Machine-learning estimates for known or invented materials

LiMn₂O₃ (space group P1̄, no. 2) was studied in ML-r2SCAN+U (remark: without LO-TO splitting), where its ω_max(Γ) equals 576 cm-1. AgAs₂Ga₃S₂ (space group P4̄m2, no. 115) was studied in ML-r2SCAN meta-GGA (remark: without LO-TO splitting), where its ω_max(Γ) equals 339 cm-1. O₆PbPdW (space group P312, no. 149) was studied in ML-r2SCAN meta-GGA (remark: without LO-TO splitting), where its ω_max(Γ) equals 764 cm-1. Within ML-r2SCAN meta-GGA, Al₃EuPrRh₃ (space group P4̄m2, no. 115) (remark: without LO-TO splitting) is found to have an ω_max(Γ) of 338 cm-1. Within ML-r2SCAN+rVV10, AsBa₆I₃Rh₂ (space group C2/m, no. 12) (remark: without LO-TO splitting) is found to have an ω_max(Γ) of 162 cm-1. Within ML-r2SCAN meta-GGA, Al₆Ba₅O₁₄ (space group Cmc2₁, no. 36) (remark: without LO-TO splitting) is found to have an ω_max(Γ) of 866 cm-1. Within ML-r2SCAN+rVV10, CdCu₄S₈Sn₂Zn (space group P4̄2m, no. 111) (remark: without LO-TO splitting) is found to have an ω_max(Γ) of 353 cm-1. Within ML-r2SCAN+U, Cs₂O₈Tl₃ (space group Pc, no. 7) (remark: without LO-TO splitting) is found to have an ω_max(Γ) of 873 cm-1. Within ML-r2SCAN meta-GGA, H₄MgSr (space group Cmc2₁, no. 36) (remark: without LO-TO splitting) is found to have an ω_max(Γ) of 1434 cm-1. Within ML-r2SCAN meta-GGA, Na3MoO3F3 (space group R3) (remark: without LO-TO splitting) is found to have an ω_max(Γ) of 897 cm-1. MnAsF5 (space group C2/c) was studied in ML-r2SCAN+rVV10 (remark: without LO-TO splitting), where its ω_max(Γ) equals 613 cm-1. B₁₄BeS₇Se₃₃W₁₂ (space group P4₂/m, no. 84) was studied in ML-r2SCAN+rVV10 (remark: without LO-TO splitting), where its ω_max(Γ) equals 888 cm-1. Within ML-r2SCAN meta-GGA, NaLuS2 (space group R-3m) (remark: without LO-TO splitting) is found to have an ω_max(Γ) of 283 cm-1. FeIrS₃ (space group R3̄, no. 148) was studied in ML-r2SCAN meta-GGA (remark: without LO-TO splitting), where its ω_max(Γ) equals 374 cm-1. As₂Ba₄Te (space group P4̄, no. 81) was studied in ML-r2SCAN+rVV10 (remark: without LO-TO splitting), where its ω_max(Γ) equals 144 cm-1. ScPa2BiSe8 (space group R-3m) was studied in ML-r2SCANh (remark: without LO-TO splitting), where its ω_max(Γ) equals 235 cm-1. Within ML-r2SCAN+rVV10, Bi₁₂Cs₂₁Ga₄K₃ (space group P2₁/m, no. 11) (remark: without LO-TO splitting) is found to have an ω_max(Γ) of 236 cm-1. H₂S₃Sr₂ (space group C2/m, no. 12) was studied in ML-r2SCAN meta-GGA (remark: without LO-TO splitting), where its ω_max(Γ) equals 2576 cm-1. Ca3MgTe4 (space group P4/mmm) was studied in ML-r2SCAN+rVV10 (remark: without LO-TO splitting), where its ω_max(Γ) equals 217 cm-1. Within ML-PBE0, InLuS₃ (space group P6̄2c, no. 190) (remark: without LO-TO splitting) is found to have an ω_max(Γ) of 362 cm-1. Within ML-r2SCAN+U, AlFeLa₂O₁₁V₂ (space group C2, no. 5) (remark: without LO-TO splitting) is found to have an ω_max(Γ) of 900 cm-1. Within ML-r2SCAN+U, F₆Li₂MnPb (space group R3, no. 146) (remark: without LO-TO splitting) is found to have an ω_max(Γ) of 480 cm-1. NaAgNpS3 (space group P21/m) was studied in ML-r2SCAN meta-GGA (remark: without LO-TO splitting), where its ω_max(Γ) equals 304 cm-1. Within ML-r2SCAN+U, Cr₃La₃MnO₁₆SSn₃ (space group P1̄, no. 2) (remark: without LO-TO splitting) is found to have an ω_max(Γ) of 770 cm-1. Within ML-r2SCAN meta-GGA, Ba16Nd8TaSb7O48 (space group P-1) (remark: without LO-TO splitting) is found to have an ω_max(Γ) of 761 cm-1. Within ML-r2SCAN meta-GGA, N₅Y₆ (space group C2/m, no. 12) (remark: without LO-TO splitting) is found to have an ω_max(Γ) of 504 cm-1. Within ML-r2SCAN meta-GGA, NiSbF (space group Pmn21) (remark: without LO-TO splitting) is found to have an ω_max(Γ) of 346 cm-1. BiFeO(AsO4) (space group P-1) was studied in ML-r2SCAN+U (remark: without LO-TO splitting), where its ω_max(Γ) equals 833 cm-1. Within ML-r2SCAN meta-GGA, V6Cr2Ag6PtSe6S12 (space group C2/m) (remark: without LO-TO splitting) is found to have an ω_max(Γ) of 405 cm-1. Within ML-r2SCANh, Y2Be2SiO7 (space group C2/c) (remark: without LO-TO splitting) is found to have an ω_max(Γ) of 1051 cm-1. Within ML-PBE0, O₈Sr₆Ti (space group I4₁22, no. 98) (remark: without LO-TO splitting) is found to have an ω_max(Γ) of 582 cm-1. Ba₂GaO₆V (space group P2₁/c, no. 14) was studied in ML-r2SCAN+U (remark: without LO-TO splitting), where its ω_max(Γ) equals 780 cm-1.